tetragonal PuIr4Co4 (P42/n)
functional: ML-r2SCAN
estimated band gap: 0.0 eV